Surrogate-model predictions

ML-HSE06 + spin-orbit coupling predicts that Si1−xGex (x = 0.34375)/Si1−xGex (x = 0.65625) on Si0.25Ge0.75(001) (remark: this method failed a lab check) has a barrier height for electrons going from Si0.65625Ge0.34375 to Si0.34375Ge0.65625 of 0.3 eV.